{"compound": "Sc₂ZnO₄", "space_group": "C2/c, No. 15", "method": "ML-r²SCAN", "remark": "without LO-TO splitting", "top optical phonon [cm-1]": 658}